Surrogate-model predictions

monoclinic HfO2 (space group #14), nearest-neighbor Li(Hf)–Ni(i) pair
functional: estimated DFT-HSE06
binding energy of the complex for Li(Hf)^{3-} + Ni(i)^{2+} ⇌ (Li(Hf)–Ni(i))^{1-} (positive = bound): 3.01 eV

monoclinic ZrO2 (space group P21/c), Ta on Zr's site next to Te on O's site
functional: surrogate DFT-HSE06
binding energy of the complex for neutral defects (positive = bound): 0.46 eV

beta-Si3N4 (space group #176), nearest-neighbor C(N)–K(Si) pair
functional: estimated DFT-HSE06
binding energy of the complex for C(N)^{1+} + K(Si)^{1+} + h⁺ ⇌ (C(N)–K(Si))^{3+} (positive = bound): 2.6 eV

hexagonal GaN, nearest-neighbor La(Ga)–V(N) pair
functional: ML-estimated DFT-HSE06
binding energy of the complex for La(Ga)^{0} + V(N)^{3+} ⇌ (La(Ga)–V(N))^{3+} (positive = bound): 1.42 eV

ceria (CeO2), nearest-neighbor N(O)–Cr(i) pair
functional: ML-estimated DFT-HSE06
binding energy of the complex for N(O)^{1-} + Cr(i)^{3+} ⇌ (N(O)–Cr(i))^{2+} (positive = bound): 1.27 eV

diamond cubic Si (space group #227), substitutional B neighboring an interstitial vanadium atom
functional: ML-predicted DFT-HSE06
binding energy of the complex for neutral defects (positive = bound): 1.54 eV

2H-MoS2 (space group P63/mmc), Cl on S's site next to interstitial Cl
functional: surrogate DFT-HSE06
binding energy of the complex for Cl(S)^{0} + Cl(i)^{0} ⇌ (Cl(S)–Cl(i))^{0} (positive = bound): 0.82 eV

alpha-SnO (space group P4/nmm), Zn on Sn's site next to interstitial C
functional: ML-DFT-HSE06
binding energy of the complex for neutral defects (positive = bound): 2.02 eV

sapphire (Al2O3), nearest-neighbor C(O)–Sn(Al) pair
functional: ML-predicted DFT-HSE06
binding energy of the complex for C(O)^{2-} + Sn(Al)^{1-} ⇌ (C(O)–Sn(Al))^{3-} (positive = bound): 0.07 eV

InGaZnO4 (space group P2/m), Be on In's site next to Zr on Zn's site, an ordered alloy
functional: surrogate DFT-HSE06
binding energy of the complex for E_F at midgap (positive = bound): 0.86 eV

wurtzite AlN, nearest-neighbor Ca(Al)–In(Al) pair
functional: ML-estimated DFT-HSE06
binding energy of the complex for Ca(Al)^{0} + In(Al)^{0} ⇌ (Ca(Al)–In(Al))^{0} (positive = bound): -0.05 eV

rhombohedral perovskite LaAlO3, nearest-neighbor Hf(Al)–Li(Al) pair
functional: ML-predicted DFT-HSE06
binding energy of the complex for E_F at the VBM (positive = bound): -0.08 eV

zincblende CdTe, nearest-neighbor F(Te)–Zr(Cd) pair
functional: ML-DFT-HSE06
binding energy of the complex for F(Te)^{1-} + Zr(Cd)^{0} ⇌ (F(Te)–Zr(Cd))^{1-} (positive = bound): 1.02 eV

diamond-cubic Ge (space group Fd-3m), Pt on Ge's site next to interstitial H
functional: ML-DFT-HSE06
binding energy of the complex for neutral defects (positive = bound): 1.52 eV

bixbyite In2O3 (space group #206), nearest-neighbor Co(i)–O(i) pair
functional: estimated DFT-HSE06
binding energy of the complex for Co(i)^{2+} + O(i)^{1+} ⇌ (Co(i)–O(i))^{3+} (positive = bound): 0.07 eV

rutile SnO2, nearest-neighbor O(Sn)–W(Sn) pair
functional: estimated DFT-HSE06
binding energy of the complex for O(Sn)^{2+} + W(Sn)^{2+} ⇌ (O(Sn)–W(Sn))^{4+} (positive = bound): -0.48 eV